These calculated values have been blurred a little, so none is exact

approximate HSE06 gives the interstitial S atom carrying total charge -2 in BeO (wurtzite) an energy barrier for diffusion (excluding formation) (in all three dimensions) of 3.47 eV. approximate r2SCAN predicts that interstitially diffusing Mo in the +1 charge state in bulk 2H-WSe2 (unpaired electrons: 5) has a migration barrier (within the (0 0 1) plane) of 0.62 eV. approximate r2SCAN predicts that diffusing Mn interstitials carrying total charge +2 in wurtzite ZnO (unpaired electrons: 5) has a migration energy (in all three dimensions) of 0.04 eV. approximate r2SCAN gives interstitial Al diffusion in TiO2 in I41/amd (anatase, charge +3) a hopping barrier for long-range diffusion (in all three dimensions) of 1.07 eV. approximate r2SCAN gives the 0 state of Sn atom at an interstitial site in α-Al2O3 (remark: In r2SCAN a form with the displaced host atom further from the guest, or the host further rearranged, lies up to 0.4 eV below the lowest compact form) a diffusion barrier (in all three dimensions) of 2.52 eV. approximate r2SCAN predicts that diffusing In interstitials in charge state +3 in AlAs in F-43m (zinc-blende) has a hopping barrier for long-range diffusion (in all three dimensions) of 2.07 eV. approximate HSE06 predicts that Be migration by the vacancy mechanism in GaSb in F-43m (zinc-blende, on Ga's site, paired with a vacancy of Ga, charge -4) (remark: The guest and the vacancy have formal charges of one sign, so they may repel, and be kept together only by the definition) has a hopping barrier for long-range diffusion (in all three dimensions) of 1.96 eV. approximate r2SCAN gives Ni migration by the interstitial mechanism in InGaAs2 in P-4m2 (ordered zinc-blende, charge +1, unpaired electrons: 1) (remark: The search reached its limit of time before it had tried every likely hop, so a lower path is likelier than usual) a migration enthalpy (within the (0 0 1) plane) of 0.42 eV. approximate r2SCAN gives the interstitial Pd atom in the 0 charge state in α-quartz SiO2 a migration barrier (along [0 0 1]) of 0.11 eV. approximate HSE06 gives vacancy-assisted Al on Y sites (with V_Y), q = -3 in bixbyite Y2O3 a kinetic barrier to long-range diffusion (in all three dimensions) of 1.9 eV. approximate HSE06 gives Ti_B + V_B complex in the -2 charge state in zinc-blende BAs (remark: In r2SCAN, at the lowest form, the triplet lies only +0.22 eV from the closed shell before it relaxes, and it has a path only in the smaller cell) a migration barrier (in all three dimensions) of 3.57 eV. approximate r2SCAN predicts that interstitial Ni diffusion in Ga2O3 in C2/m (β-phase, charge +1, unpaired electrons: 1) has a hopping barrier for long-range diffusion (along [0 1 0]) of 0.15 eV.